Formula; Functional; Remark; Density [g/cm³]
amorphous Ga54Al24Zn22 oxide; ML-r²SCAN+rVV10; a learned potential made the glass; 4.74